At the ML-r2SCAN level, La3Cu2In2S3 (space group I4/mmm) shows a B$_0$ of 72 GPa. At the ML-HSE06 level, ZnIrTa$_2$O$_8$ (space group Cmm2, no. 35) shows a predicted band-gap energy of 1.40 eV. At the ML-r2SCAN level, a dilute Y solute in W (space group Pm-3n) shows a ΔH$_{sol}$ (elemental solute reference) of 2.91 eV. According to ML-r2SCAN, VWCr$_2$ (space group Fm-3m, no. 225) has a modulus of elasticity in shear of 102 GPa. According to ML-HSE06, La$_2$BiAuS$_5$ (space group Pnma, no. 62) has an optical dielectric constant of 8.6. At the ML-r2SCAN+rVV10 level, Ti$_4$As$_3$ (space group C2/m, no. 12) shows a B$_0$ of 129 GPa. According to ML-r2SCAN, Bi$_3$InCaS$_2$ (space group R-3m, no. 166) has a predicted band-gap energy of 0.00 eV. According to ML-r2SCAN, amorphous SiO2/HfO2 with an oxide layer of 75% U and 25% Y (remark: a learned potential made the glass; this method failed a lab check; the HfO2 is largely crystalline) has a gate threshold voltage shift of -0.195 V. According to ML-r2SCAN+rVV10, Mg$_2$Ge$_3$Se$_8$S (space group Cc, no. 9) has an electron band mass of 0.74 mₑ. According to ML-r2SCAN, La$_2$CrO$_6$ (space group C2/c, no. 15) (remark: without LO-TO splitting) has a highest optical phonon frequency at Γ of 934 1/cm. At the ML-r2SCAN level, Mn$_2$Be$_2$NiPtSn$_2$ (space group P-4m2, no. 115) shows a modulus of elasticity in shear of 37.1 GPa. According to ML-r2SCAN+rVV10 with HSE06 band edges, a film of Sr$_2$Ru$_3$O$_{10}$(100) on MgO(100), fit 2 (remark: this method failed a lab check) has a Φ$_{Bn}$ of 4.55 eV.